Estimates, from a fitted model

# ML-estimated elastic stiffness c_33 [GPa]; ML-estimated formation enthalpy per atom [eV atom⁻¹]; ML-estimated total thermal conductivity [W/(m K)]; ML-estimated Debye temperature [kelvin]; ML-estimated bulk modulus [GPa]
AlKSe2: 44 -1.4 1.59 191 21.9
rhombohedral MgO3Ru [R-3]: 240 -1.9 6.6 534 174
P2O [P6222]: 38 -0.9 12.8 330 19.7
GeK2N2O10Ti: 71 -1.5 1.37 384 43.2
Cr2NaO8Rb3: 58 -2.1 1.47 271 30.7
O5SY2: 190 -3.1 3.29 420 107
CHoPd2Pt2: 300 -0.62 13.5 242 189
Ni2Yb3: 80 -0.29 5.7 161 47.1
Br3Cd3F9Ga2: 75 -2.3 1.64 244 49.5
WO0.99Se1.01: 90 -1.3 20.3 267 79
hexagonal LiP2W [P63/mmc]: 150 -0.61 14.3 368 105
GeC: 410 0.12 536 741 198
F4GeK: 42 -2.7 1.44 264 27.2
C2F8Ni3: 110 -1.8 2.81 386 46.5
Be2MgS3: 150 -1.3 12.0 535 85
CoRh3: 370 0.01 92 451 244
HgP2: 90 -0.06 2.01 251 54
Lu3LaO6: 270 -3.9 3.26 389 155
CoI3: 30 -0.26 1.08 122 14.0
Cr2K3O8Rb: 52 -2.1 1.53 270 27.9
Al0.91Sc0.09N: 330 -1.7 12.1 881 193
tetragonal HoS4V [I41/amd]: 130 -1.4 2.93 270 65
Mn2.7Sn1.3: 150 -0.07 6.7 275 65
AlMg15NdO21Zn3: 290 -2.9 4.45 715 151